Compound  Symmetry  Method  Result
B7 F1 N6 O3  P212121  ML-r2SCAN+rVV10  mh* 2.13 m_e
Ba1 Ge1 Li2 Te4  I-42m  ML-r2SCAN+rVV10  mh* 0.58 m_e
Na1 Rh1 S2  P-3m1  ML-r2SCAN+rVV10  mh* 1.77 m_e
MgBe4CdH12  P21  ML-r2SCAN  mh* 1.91 m_e
Ba1 Sc2 Se4  Pnma  ML-r2SCAN+rVV10, averaged at 300 K  direction-averaged hole mass 0.63 m_e
B8H12AgN2O4S  Pmc21  ML-r2SCAN+rVV10  mh* 4.6 m_e
Ba2Sr6Ti9CO28  Im-3m  ML-r2SCAN+rVV10  mh* 2.01 m_e
Br1 F1 I1 Tl3  P-1  ML-r2SCAN+rVV10  mh* 0.85 m_e
Cu1 Mo1 O6 Zn2  Amm2  ML-r2SCAN  mh* 4.8 m_e
Fr1 Ni1 O9 P3  R32  ML-r2SCAN+U  mh* 10.7 m_e
Al1 Li3 O6 Rh2  C2/m  ML-r2SCAN  mh* 5.1 m_e
Cu1 Mg28 Mn1 O32  P4/mmm  ML-r2SCAN+U  mh* 10.5 m_e
Ag4 B4 Cs2 Se5 Sn2 Te6  Cm  ML-r2SCAN+rVV10  mh* 0.66 m_e
Cl1 Na1 O3 U1  C2/c  ML-r2SCAN+rVV10  mh* 4.3 m_e
Ac5 Cs9 K6 O30 Sc10  C2/m  ML-r2SCAN+rVV10  mh* 3.8 m_e
Al2 Bi1 Te4  P4/nnc  ML-r2SCAN+rVV10  mh* 0.83 m_e
Ac2MgMnO6  Fm-3m  ML-r2SCAN+U  mh* 2.26 m_e
ordered Ga0.75Al0.25P  I-42m  ML-HSE06 with spin-orbit coupling where it matters, averaged at 300 K, over all directions  ⟨mh*⟩ (HSE06) 0.50 m_e
Mg2 O1 Se1  R3m  ML-r2SCAN+rVV10  mh* 1.08 m_e
Br2 C2 N2 O2  P212121  ML-r2SCAN+rVV10  mh* 5.2 m_e
Br6 Pb1 Sn1 Tl2  P2  ML-r2SCAN+rVV10  mh* 0.75 m_e
F12 Ni1 V2  P-31m  ML-r2SCAN+U+rVV10  mh* 13.9 m_e
F5 Ga1 Ni1  P21/c  ML-r2SCAN+U  mh* 19.2 m_e
Cu2 Gd1 O2 Se2 Y1  P4mm  ML-r2SCAN  mh* 0.94 m_e